Estimates only: a machine-learned model predicted what each named method would give, and no value below is a calculation or measurement. Some random noise has been added.

The complex binding energy (sum of the two neutral formation energies minus that of the neutral pair) obtained with ML-estimated HSE06 for F occupying one As site directly beside an extra Pd atom between lattice sites in zinc-blende BAs is 3.92 eV.
The ML-estimated HSE06 value of the complex binding energy (sum of the two neutral formation energies minus that of the neutral pair) for Sc2O3 (Ia-3) with a single Zn atom replacing Sc sitting right next to substitutional P on the O site is 1.5 eV.
This section concerns the nearest-neighbour configuration of one Cl atom in an interstitial position and the Bi-on-Te substitution in CdTe (F-43m), whose binding energy (separated minus paired, all defects neutral) in ML-estimated HSE06 is about 1.21 eV.
In ML-estimated HSE06, the pair binding energy (neutral charge states, negative if unbound) associated with the Ca-on-Al substitution next to a single H atom replacing O in α-Al2O3 is about 1.63 eV.
